These calculated values have been blurred a little, so none is exact.

Question: For a-Al2O3 covered by NbSc (remark: a learned potential made the glass), what is the unrelaxed work of separation in approximate r²SCAN? Answer: about 3.94 J/m².
Q: What is the approximate HSE segregation energy (from the interior of Si0.5Ge0.5) for Si0.5Ge0.5 on (110) Si with In substitution for either Ge or Si at the interface (1.19×10¹⁴/cm²) (remark: the alloy is an ordered stand-in)? A: about 0.06 eV.
The approximate HSE transition level above valence band (0/-2) for Ga on Si's site next to P on Si's site in α-quartz SiO2 (P3221) (remark: the host may rearrange around Ga_Si–P_Si(-2)) is 6.9 eV.
Approximate r²SCAN puts the solute-vacancy binding energy (positive if they attract) for Ga migration by the vacancy mechanism in Mo (Im-3m, bcc, on Mo's site, paired with a vacancy of Mo) at 0.35 eV.
Within the approximate r²SCAN approximation, the shift of the band offsets (InAs less GaSb) for boron occupying the gallium site at the boundary between the InAs layer and the underlying GaSb(001) (0.66×10¹⁴/cm²) takes the value about 0.00 eV.
If you need the segregation energy from the bulk for sulfur incorporated on the silicon site surrounded by 2 Ti, 2 Ge and 1 Si (plane 1, site 1) in sample 10 of Si0.5Ge0.5 contacted with amorphous Ti0.50(Si,Ge)0.50, approximate r²SCAN (VASP, relaxed) gives about -2.65 eV.
For P-6m2 WN(0001) on Pnma BaBr2(001) (remark: this method failed a lab check: a barrier's change between two metals on one substrate), the approximate r²SCAN+rVV10 with HSE06 band edges electron barrier is about 1.74 eV.
This section concerns a nearest-neighbor C_O–Hf_Si pair in α-quartz O2Si (remark: C_O–Hf_Si(-2) has rearranged away from the named sites), whose binding energy (positive if they attract) (Fermi level at the conduction band's bottom) in approximate HSE is about 1.26 eV.
For the migration barrier (along [0 1 0]) for diffusion of the Nb_Ni-V_Ni complex in orthorhombic NiSi (Pnma, #62, orthorhombic), the approximate r²SCAN value is about 2.2 eV.
What does approximate r²SCAN (VASP, relaxed) give for the shift of the electron barrier of substitutional Sb on Ge site 3 of plane 4, with 3 Ge and 1 Si nearest neighbors, in sample 3 of an amorphous Ti0.50(Si,Ge)0.50 contact to Si0.5Ge0.5? about -0.75 eV.
As for a nearest-neighbor Si_Zn–Sn_Zn pair in OZn (remark: Si_Zn–Sn_Zn(+4) may not be converged), the transition level above valence band (+4/+2) with approximate HSE comes out at about 1.7 eV.
The short answer is that the approximate r²SCAN segregation energy (from the interior of Ge) for F as an interstitial at the interface of Ge on Si(111) (1.95×10¹⁴ per cm²) (remark: another sort of site lies lower) is about -0.1 eV.
Result for Si0.75Ge0.25 on (110) Si with S substitution for either Ge or Si at the interface (1.19×10¹⁴/cm²) (remark: the alloy is an ordered stand-in), approximate r²SCAN level, energy relative to the main interface site (in place of Si, in the first atomic layer of Si): about 0.05 eV.
The approximate r²SCAN+rVV10 with HSE06 band edges data give the hole barrier from the lower sheet into the upper for 1L-phosphorene/1L-GaSe (remark: this method failed a lab check: barrier for holes) as about -1.1 eV.
The approximate r²SCAN result for the lowest energy found relative to the nearest pair (charge +2, 4.52 Å apart) of F on O's site next to Nb on Hf's site in monoclinic HfO2 (P21/c) is -0.25 eV.
In approximate r²SCAN, the top of the highest hop in which the guest moves associated with diffusion of the N_C-V_C complex in cubic CTi (Fm-3m, #225, rock-salt) is about 3.55 eV.
With the approximate HSE functional, the segregation energy (from the interior of GaN) for antimony occupying the nitrogen site at the boundary between the AlN layer and the underlying GaN(0001) (2.85×10¹⁴/cm²) works out to 0.00 eV.
For the free energy of segregation to grain boundaries of scandium in ruthenium at 600 K, approximate r²SCAN yields -0.4 eV.
